Estimates, from a fitted model

Columns: ML-estimated bulk modulus B [GPa]; ML-estimated volume per atom [Å^3]; ML-estimated Young modulus [GPa]; ML-estimated enthalpy of formation [eV/atom]
FeP₂O₄: 56, 12.9, 75, -1.93
Ga₁₂Cu: 65, 18.1, 90, -0.06
Be3Bi2Ge6O18: 95, 12.9, 110, -2.00
Sr2CrRuO6: 158, 11.8, 180, -2.43
Ba2NiSO6: 79, 13.9, 100, -2.39
FeScF₆: 16.3, 14.4, 59, -3.39
Ba0.92Ni4Sb9.85Sn2.15: 77, 24, 110, -0.31
Zr14S5: 124, 19.8, 140, -1.01
MgPt₀.₂₅Pd₀.₇₅O₃ (No. 148): 162, 10.4, 210, -1.56
Os₄CeSi₁₂ (No. 204): 179, 14.8, 260, -0.46
MoFeC₂: 295, 9.5, 400, -0.09
RuSb3: 103, 24, 140, -0.23
BeMnH₉: 18.6, 8.3, 36, 0.06
Cd0.5Zn1.5Os2O7: 188, 11.2, 190, -1.32
NaSbF₃: 29.2, 16.3, 34, -2.44
TlO₃ (No. 140): 80, 13.4, 71, -0.37